Estimated by a model fitted to DFT

{"compound": "MgO (magnesium oxide)", "space_group": "Fm-3m", "system": "Zn_{Mg}-Zn_{Mg}", "method": "estimated DFT-HSE06", "remark": "shallow levels aren't counted", "transition level above valence band (+2/+1) [eV]": 0.49}
{"compound": "wurtzite aluminum nitride", "space_group": "P6_3mc", "system": "Co_{i}-Vac_{N}", "method": "surrogate DFT-HSE06", "remark": "shallow levels aren't counted", "transition level above valence band (0/-1) [eV]": 4.46}